Surrogate-model predictions

Q: What does ML-estimated r²SCAN+rVV10 give for Ca(111) on SiO2(001) (α-cristobalite type) (remark: this method failed a lab check: a work of adhesion's change between two substrates)?
A: The work of separation is 2.82 J/m2.

Task: estimate the ML-estimated r²SCAN+rVV10 result for Ti(0001) on MgAl2O4(001) (spinel structure) (remark: this method failed a lab check: a work of adhesion's change between two substrates).
Answer: work of separation 1.57 J/m2

Task: estimate the ML-estimated r²SCAN+rVV10 result for a δ-Ni2Si(100)/cubic BN(110) stack (remark: this method failed a lab check: work of separation).
Answer: work of separation 1.88 J/m2

Q: What does ML-estimated r²SCAN+rVV10 give for a tetragonal Hf3Si2(100)/cubic LaRu2(110) stack?
A: The work of separation is 4.28 J/m2.